| Compound | Symmetry | Method | G-modulus [GPa] |
|---|---|---|---|
| Ag3Ge2Si3P6 | I-43m | ML-r2SCAN+rVV10 | 44.7 |